At the ML-r²SCAN level, Sc4Ti2V15Mo12 intermetallic [C2/m] shows a resistivity ρ at 300 K of 92 uOhm cm.